Crystal & Symmetry & Theory & Bare intraband plasma frequency ħω_p [eV] \\
\hline
trigonal TlPdTeO₆ & P3̄1c & ML-r2SCAN meta-GGA & 2.18 \\
hexagonal Zr₂NiSb & P6₃/mcm & ML-r2SCAN meta-GGA & 3.04 \\
HfIn & Pbcm & ML-r2SCAN meta-GGA & 2.52 \\
orthorhombic CaLaMg₄Ir₂ & Amm2 & ML-r2SCAN meta-GGA & 3.32 \\
tetragonal Sc₂TiRh₅Si₂ & P4/mbm & ML-r2SCAN meta-GGA & 3.84 \\
orthorhombic LaBaPtZn & Amm2 & ML-r2SCAN meta-GGA & 3.23 \\
monoclinic Pt₄Mg₅Ni₂ & P2/m & ML-r2SCAN meta-GGA & 4.71 \\
tetragonal La₂B₄AuSb₃ & P4̄m2 & ML-r2SCAN meta-GGA & 3.47 \\
Fe2NiAuN & P4/mmm & ML-r2SCAN meta-GGA & 3.16 \\
tetragonal MgNi₂Al₂ & P4/mbm & ML-r2SCAN meta-GGA & 4.89 \\
tetragonal Rh₃Ag₁₂Zn & P4/mmm & ML-r2SCAN meta-GGA & 4.97 \\
monoclinic Sr₂RhAg & P2₁/m & ML-r2SCAN meta-GGA & 2.05 \\